In place of calculations or measurements, all entries below give a machine-learned model's estimate of what the named method would yield. Some random noise has been added.

We consider substitutional Te placed at the amorphous TiO2-on-Si(001) interface (remark: an idealized interface; a learned potential made the glass), for which the surrogate r2SCAN interfacial segregation energy is about -0.82 eV.
Surrogate r2SCAN predicts the segregation energy (final minus initial energy as the dopant leaves the semiconductor interior for the best interface site) for one Cr atom in an interstitial position placed at the Y3Si5-on-SiGe(110) interface (remark: an idealized interface) to be about -1.7 eV.
For the complex binding energy (sum of the two neutral formation energies minus that of the neutral pair) of one C atom in an interstitial position and one Mg atom in place of a host Si atom side by side in SiGe, ordered as zinc blende (the real alloy is random), surrogate HSE06 yields 1.2 eV.
The surrogate HSE06 prediction for the neutral binding energy (referenced to the two isolated neutral defects, positive if pairing is favoured) of a vacancy left by a missing Sn atom and Cd occupying one Sn site on neighbouring sites in litharge-type SnO is 0.4 eV.
